Machine-learning estimates, not calculations

Formula & Case & Theory & Binding energy with the Fermi level at the conduction band's bottom [eV] \\
\hline
4H-SiC & Li_C-O_C complex & surrogate HSE06 & 1.63 \\